At the ML-r2SCAN with HSE06 band edges level, Mn incorporated on the Li sublattice in Ga₄Al₄Li₇CsTe₂Se₁₄ (I4̄2m) (remark: further charges may be stable) shows a (+/0) charge transition level above the VBM of 2.6 eV.
According to ML-r2SCAN with HSE06 band edges, a Sn-on-Lu antisite in SnLu₂O₅ (Cmcm) (remark: further charges may be stable) has a (+/0) charge transition level above the VBM of 4.0 eV.
According to ML-r2SCAN+rVV10 with HSE06 band edges, a native Se interstitial in Cd₃Mg₃Se₄S₂ (R3m) (remark: further charges may be stable) has a (+/0) charge transition level above the VBM of 0.4 eV.
At the ML-HSE06 level, Ge incorporated on the As sublattice in RuTaAs (F4̄3m) (remark: further charges may be stable) shows a (+/0) charge transition level above the VBM of 0.1 eV.
According to ML-r2SCAN with HSE06 band edges, P incorporated on the S sublattice in LiInS₂ (lithium indium disulfide) (R3̄m) (remark: further charges may be stable) has a (+/0) charge transition level above the VBM of 1.0 eV.
At the ML-r2SCAN with HSE06 band edges level, Cl incorporated on the O sublattice in Ge₃O₄ (P4₂/mbc) (remark: further charges may be stable) shows a (+/0) charge transition level above the VBM of 2.3 eV.
At the ML-HSE06 level, the H interstitial in Ru₂CdZrO₈ (R3̄c) (remark: further charges may be stable) shows a (+/0) charge transition level above the VBM of 1.7 eV.
At the ML-HSE06 level, Sc on S's site in Sc2S3 (Pnma) (remark: further charges may be stable) shows a (+/0) charge transition level above the VBM of 1.4 eV.
According to ML-HSE06, Cl incorporated on the O sublattice in VHgAgO₄ (C2) (remark: further charges may be stable) has a (+/0) charge transition level above the VBM of 1.6 eV.
According to ML-r2SCAN with HSE06 band edges, N incorporated on the O sublattice in WLu₂O₆ (P2₁2₁2₁) (remark: further charges may be stable) has a (+/0) charge transition level above the VBM of 2.0 eV.
At the ML-HSE06 level, an O monovacancy in ScTl₃O₆ (R3̄) (remark: further charges may be stable) shows a (+/0) charge transition level above the VBM of 1.7 eV.
At the ML-r2SCAN with HSE06 band edges level, P incorporated on the Se sublattice in Mo₂RuSe₄ (P1̄) (remark: further charges may be stable) shows a (+/0) charge transition level above the VBM of 0.1 eV.
At the ML-HSE06 level, La incorporated on the Sr sublattice in ordered Ba₀.₇₅Sr₀.₂₅O (Cmmm) (remark: further charges may be stable) shows a (+/0) charge transition level above the VBM of 3.4 eV.
At the ML-r2SCAN with HSE06 band edges level, I incorporated on the O sublattice in RbBO₂ (rubidium metaborate) (R3̄c) (remark: further charges may be stable) shows a (+/0) charge transition level above the VBM of 3.7 eV.
According to ML-HSE06, a Sn monovacancy in SnCd₂SiAs₄ (I4̄) (remark: further charges may be stable) has a (+/0) charge transition level above the VBM of 0.5 eV.
According to ML-r2SCAN+rVV10 with HSE06 band edges, Mg on Na's site in Na3InS3 (C2/c) (remark: further charges may be stable) has a (+/0) charge transition level above the VBM of 2.9 eV.
At the ML-r2SCAN with HSE06 band edges level, Cl incorporated on the Se sublattice in AgBaSeF (P4/nmm) (remark: further charges may be stable) shows a (+/0) charge transition level above the VBM of 2.0 eV.
According to ML-HSE06, F incorporated on the Se sublattice in BiSe₂ (bismuth diselenide) (C2/m) (remark: further charges may be stable) has a (+/0) charge transition level above the VBM of 1.1 eV.
At the ML-r2SCAN with HSE06 band edges level, Cl incorporated on the O sublattice in ZnMg₅O₆ (C2/m) (remark: further charges may be stable) shows a (+/0) charge transition level above the VBM of 5.5 eV.
According to ML-HSE06, Si incorporated on the Ga sublattice in CaGa₂O₄ (monocalcium gallate) (Pna2₁) (remark: further charges may be stable) has a (+/0) charge transition level above the VBM of 5.0 eV.
According to ML-HSE06, Mg on Sb's site in BiSbO4 (C2/c) (remark: further charges may be stable) has a (+/0) charge transition level above the VBM of 0.8 eV.
At the ML-r2SCAN+rVV10 with HSE06 band edges level, Li incorporated on the Pb sublattice in PbO (plumbous oxide) (P4/nmm) (remark: further charges may be stable) shows a (+/0) charge transition level above the VBM of 0.0 eV.
At the ML-r2SCAN+rVV10 with HSE06 band edges level, a S monovacancy in ordered Sn₀.₅Ge₀.₅S (R3m) (remark: further charges may be stable) shows a (+/0) charge transition level above the VBM of 0.3 eV.
According to ML-DD-RSH-CAM, vanadium incorporated on the Be sublattice in BeO (beryllium monoxide) (P6₃mc) (remark: further charges may be stable) has a (+/0) charge transition level above the VBM of 6.3 eV.